Approximate values from a learned model for possibly hypothetical materials:

Crystal	Method	Remark	Interfacial work of separation [J m⁻²]
film of CuPd(110) on CaZrO3(001)	ML-r2SCAN+rVV10	this method failed a lab check	1.31
film of Tl(0001) on Nb2O5(111)	ML-r2SCAN+rVV10	this method failed a lab check	0.50
film of V(110) on MoO2(−101)	ML-r2SCAN+rVV10	this method failed a lab check	4.13
film of In(101) on HfGeO4(001)	ML-r2SCAN+rVV10	this method failed a lab check	0.46